These calculated values have been blurred a little, so none is exact

With approximate HSE06, we obtain for Ba on Hf's site in monoclinic HfO2 (remark: the host may rearrange around Ba_Hf(0)) a transition level above valence band (0/-2) of 2.11 eV.